Estimated by a model fitted to DFT

Crystal & Symmetry & Case & Theory & Remark & Result \\
\hline
β-Ga2O3 & - & Ga–As complex (Ga_i–As_Ga) & ML-HSE06 hybrid DFT & - & complex binding energy for Fermi level at the conduction band minimum (energy cost of separating the pair) 1.1 eV \\
zincblende GaAs & - & Mn–Sc complex (Mn_i–Sc_Ga) & ML-estimated HSE06 hybrid DFT & shallow levels aren't counted & (+/0) level relative to the valence band maximum 0.89 eV \\
ordered Hf0.5Zr0.5O2 & Pc, no. 7 & C–I complex (C_i–I_O), modeled as an ordered alloy & ML-estimated HSE06 hybrid DFT & - & complex binding energy for neutral pair from neutral constituents (energy cost of separating the pair) 1.98 eV \\
β-Si3N4 & - & Ti–Ga complex (Ti_Si–Ga_N) & ML-HSE06 hybrid DFT & shallow levels aren't counted & (3+/2+) level relative to the valence band maximum 0.21 eV \\
InGaZnO4 & P2/m & Mg on In's site next to N on O's site, an ordered alloy & ML-estimated HSE06 hybrid DFT & - & complex binding energy for (Mg_In-N_O)³⁺ from Mg_In⁻ + N_O⁴⁺ (energy cost of separating the pair) 1.93 eV \\
zincblende InP & F-43m, no. 216 & C–As complex (C_P–As_P) & ML-estimated HSE06 hybrid DFT & - & complex binding energy for (As_P-C_P)⁻ from As_P⁰ + C_P⁻ (energy cost of separating the pair) 0.07 eV \\
BN & F-43m & Cl on N's site next to Si on B's site & estimated HSE06 hybrid DFT & shallow levels aren't counted & acceptor ionization energy (0/-) 5.56 eV \\
TiO2 & P42/mnm & Ta migration by the vacancy mechanism, rutile, on Ti's site, paired with a vacancy of Ti, charge -3 & surrogate r2SCAN meta-GGA & - & migration barrier 2.42 eV \\
zincblende GaP & F-43m, no. 216 & Br_i migration, q = -1 & ML-r2SCAN meta-GGA & - & migration barrier 0.88 eV \\
alpha-BeO & - & Te–I complex (Te_O–I_O) & ML-estimated HSE06 hybrid DFT & - & complex binding energy for (I_O-Te_O)³⁻ from I_O⁻ + Te_O²⁻ (energy cost of separating the pair) 0.4 eV \\
polar orthorhombic HfO2 & Pca2_1, no. 29 & interstitial vanadium diffusion, q = +3 & ML-estimated HSE06 hybrid DFT & - & migration barrier 2.64 eV \\
c-Si & - & N–Mn complex (N_i–Mn_i) & ML-estimated HSE06 hybrid DFT & shallow levels aren't counted & (+/0) level relative to the valence band maximum 0.6 eV \\
rutile SnO2 & - & Cu–C complex (Cu_i–C_O) & ML-predicted HSE06 hybrid DFT & - & complex binding energy for (C_O-Cu_i)⁺ from C_O⁰ + Cu_i⁺ (energy cost of separating the pair) 1.29 eV \\
zircon-type ZrSiO4 & - & vacancy–Be complex (Va_O–Be_Si) & ML-HSE06 hybrid DFT & - & complex binding energy for (Be_Si-Va_O)⁰ from Be_Si²⁻ + Va_O²⁺ (energy cost of separating the pair) 3.2 eV \\
B4 ZnO & - & Si–C complex (Si_O–C_Zn) & ML-estimated HSE06 hybrid DFT & shallow levels aren't counted & (4+/2+) level's depth below the conduction band minimum 2.01 eV \\
zincblende Si0.5Ge0.5 & - & Sn–Br complex (Sn_Ge–Br_Ge), modeled as an ordered alloy & ML-HSE06 hybrid DFT & - & complex binding energy for (Br_Ge-Sn_Ge)⁺ from Br_Ge⁺ + Sn_Ge⁰ (energy cost of separating the pair) 0.2 eV \\
tetragonal ZrO2 & P4_2/nmc, no. 137 & Na_i migration, q = +1 & ML-estimated r2SCAN meta-GGA & - & migration barrier 2.11 eV \\
MgO & Fm-3m, no. 225 & N–Al complex (N_i–Al_Mg) & estimated HSE06 hybrid DFT & shallow levels aren't counted & (3+/2+) level relative to the valence band maximum 0.68 eV \\
3C-SiC & F-43m, no. 216 & Cr_i migration, q = +2 & ML-estimated r2SCAN meta-GGA & - & migration barrier 3.18 eV \\
theta-Al2O3 & C2/m & Sn on Al's site next to interstitial Cl & ML-estimated HSE06 hybrid DFT & shallow levels aren't counted & (0/2-) level relative to the valence band maximum 5.55 eV \\
zinc-blende GaSb & F-43m & S on Sb's site next to Zn on Ga's site & ML-predicted HSE06 hybrid DFT & - & complex binding energy for (S_Sb-Zn_Ga)⁰ from S_Sb⁺ + Zn_Ga⁻ (energy cost of separating the pair) 0.51 eV \\
2H-WSe2 & P6_3/mmc, no. 194 & C–Al complex (C_Se–Al_W) & surrogate HSE06 hybrid DFT & - & complex binding energy for (Al_W-C_Se)²⁻ from Al_W⁻ + C_Se⁻ (energy cost of separating the pair) 0.07 eV \\
ceria (CeO2) & Fm-3m, no. 225 & Na–vacancy complex (Na_i–Va_O) & ML-HSE06 hybrid DFT & shallow levels aren't counted & (3+/+) level relative to the valence band maximum 2.61 eV \\
hcp Co & P6_3/mmc, no. 194 & K–vacancy pair moving on the Co sublattice & ML-r2SCAN meta-GGA & - & migration barrier 1.42 eV \\
bixbyite In2O3 & Ia-3, no. 206 & C–As complex (C_i–As_O) & ML-estimated HSE06 hybrid DFT & - & complex binding energy for (As_O-C_i)⁷⁺ from As_O³⁺ + C_i⁴⁺ (energy cost of separating the pair) -2.58 eV \\
rhombohedral YOF & R-3m, no. 166 & Zr_i migration, q = +2 & ML-HSE06 hybrid DFT & - & migration barrier 1.82 eV \\
cubic Y2O3 & Ia-3, no. 206 & Mg–Al complex (Mg_Y–Al_Y) & surrogate HSE06 hybrid DFT & - & complex binding energy for (Al_Y-Mg_Y)²⁻ from Al_Y⁻ + Mg_Y⁻ (energy cost of separating the pair) -0.03 eV \\
wurtzite GaN & P63mc & Hf on Ga's site next to interstitial N & ML-estimated HSE06 hybrid DFT & shallow levels aren't counted & (+/0) level relative to the valence band maximum 1.7 eV \\
C & Fd-3m & interstitial Mn next to interstitial Mn & estimated HSE06 hybrid DFT & - & complex binding energy for (Mn_i-Mn_i)⁺ from Mn_i⁰ + Mn_i⁺ (energy cost of separating the pair) 2.57 eV \\
zincblende AlAs & F-43m, no. 216 & Ti–Ge complex (Ti_Al–Ge_Al) & ML-HSE06 hybrid DFT & - & complex binding energy for neutral pair from neutral constituents (energy cost of separating the pair) 0.54 eV \\
TiN & Fm-3m & Ni migration by the vacancy mechanism, rock-salt, on N's site, paired with a vacancy of N & ML-estimated r2SCAN meta-GGA & - & migration barrier 3.54 eV \\
cubic BAs & - & Nb–Hf complex (Nb_B–Hf_B) & ML-estimated HSE06 hybrid DFT & - & complex binding energy for (Hf_B-Nb_B)²⁺ from Hf_B⁺ + Nb_B⁺ (energy cost of separating the pair) -0.16 eV \\